crystal, space group, case, functional, remark, result
Al2TiO5(010)/CuInS2(110) heterostructure, -, -, ML-r²SCAN+rVV10 with HSE06 band edges, -, ΔE_v (film relative to the substrate) -2.99 eV
PdSe2 monolayer contacted by 1T-TaS2, -, -, ML-r²SCAN+rVV10, -, unrelaxed work of separation W_sep 0.29 J/m2
Y3Mg3IrZn2, P-62m, (22-41) face, ML-DFT-r2SCAN, -, surface energy γ 1.12 J/m2
amorphous Ge0.43Se0.41Te0.16, -, -, an ML model of a learned potential, -, mass density ρ_m 4.75 g/cm^3
amorphous yttrium silicon tantalum oxynitride (Y0.57Si0.37Ta0.06O1.544N0.134), -, -, an ML model of a learned potential, -, mass density ρ_m 4.54 g/cm^3
Hf2C3Tc2Zn, P4/mmm, -, ML-DFT-r2SCAN, -, formation energy from the elements -0.45 eV atom⁻¹
"melt-quenched amorphous TiAlZrBOxNy (Ti:Al:Zr:B = 44:26:18:12, O:N = 71:29)", -, -, ML-r²SCAN+rVV10, a learned potential made the glass, elastic modulus (E) 146 GPa
SrHf0.5Sn0.5O3/Sr0.5Pb0.5ZrO3 on Sr0.5Pb0.5ZrO3(001), -, -, an ML model of a dielectric-dependent hybrid with spin–orbit coupling, this method failed a lab check, ΔE_c (second layer relative to the first layer) -0.91 eV
CoThZr4C2, R-3m, -, ML-DFT-r2SCAN, -, bulk elastic modulus 122 GPa
Ce3InTe6, Cmc21, -, ML-DFT-r2SCAN, -, electron effective mass m* 11.7 m_0
Na3Sr2PaS6, C2/m, -, ML-r²SCAN+rVV10, -, hole mass 2.63 m_0
amorphous La64Mo21Ni15 oxide, -, -, ML-DFT-r2SCAN, a learned potential made the glass, low-frequency dielectric constant 21.5
Tl6Po3Br4Cl2F12, P-1, -, ML-DFT-HSE06, -, predicted bandgap 3.30 eV
amorphous Si44Hf38Ti18 oxide, -, -, ML-r²SCAN+rVV10, a learned potential made the glass, formation energy per atom -3.29 eV atom⁻¹
film of Mo(110) on BaWO4(101), -, -, ML-r²SCAN+rVV10, this method failed a lab check, separation work 0.70 J/m2
Zr3Ga10CuPd3, R3, -, ML-DFT-r2SCAN, -, shear modulus μ 56 GPa
amorphous B0.61Ge0.22Hf0.17Ox, -, -, ML-r²SCAN+rVV10, a learned potential made the glass, formation energy per atom -2.54 eV atom⁻¹
GeWO4, C2/m, "(10-1) face, from the bulk band edges", ML-DFT-r2SCAN, -, ionization potential 6.09 eV
4H-SiC–amorphous HfGeN4 interface, -, -, ML-r²SCAN with hybrid band edges, a learned potential made the glass; this method failed a lab check, electron tunneling barrier -0.15 eV
Tl2Ag4Se, P-6m2, (11-26) face, ML-DFT-r2SCAN, -, surface energy γ 0.45 J/m2
film of Rh(111) on MgF2(101), -, -, ML-r²SCAN+rVV10 with HSE06 band edges, -, Schottky barrier height for electrons 3.70 eV
WSi2N4 monolayer contacted by Nb(110), -, -, ML-r²SCAN+rVV10 with HSE06 band edges, this method failed a lab check, Schottky barrier height for electrons 0.53 eV
La2MgF12, P-1, -, ML-DFT-HSE06, -, predicted bandgap 3.34 eV
Fm-3m NaBr(100) on Cmc21 Y3GaO6(110), -, -, ML-r²SCAN+rVV10 with HSE06 band edges, -, ΔE_v (film relative to the substrate) -0.11 eV
FrCu2TiCl8, P-1, -, ML-r²SCAN+U+rVV10, -, predicted bandgap 0.21 eV
lanthanum vanadate, I41/a, -, ML-r²SCAN+U, -, shear modulus μ 46.7 GPa
amorphous Hf0.38Te0.32Ga0.3, -, -, ML-r²SCAN+rVV10, a learned potential made the glass, formation energy per atom -0.45 eV atom⁻¹
amorphous Ge0.51Al0.4Ti0.09Ox, -, -, ML-DFT-r2SCAN, a learned potential made the glass, formation energy per atom -2.58 eV atom⁻¹
NaBiGaNbO6, R3, -, "ML-r²SCAN+U, with HSE06's ε∞", -, ε_s 34.2
Cu2CdSnSeS3, Cm, hydrogen interstitial, "an ML model of the study of a defect (r²SCAN, against HSE06's band edges)", further charges may be stable, "defect formation energy E_f (E_F at midgap, most favorable chemical potentials) 1.30 eV"
CuMnO3, Imm2, (010) face, ML-DFT-r2SCAN, -, surface energy γ 0.96 J/m2
Cs8Rb6Cd7Br28, Pnma, -, ML-DFT-HSE06, -, predicted bandgap 4.13 eV